crystal & method & remark & result \\
\hline
I-42d CdSnP2(110) on C2/m Ga2O3(100) & ML-r2SCAN+rVV10 with HSE06 band edges & - & valence offset (film less substrate) 2.6 eV \\
Zn$_{0.5}$Cd$_{0.375}$Mg$_{0.125}$S/In$_{0.125}$Ga$_{0.875}$As heterostructure, strained to GaAs (001) & ML-HSE06 + spin-orbit coupling & this method failed a lab check & hole barrier from the first layer into the second -1.6 eV \\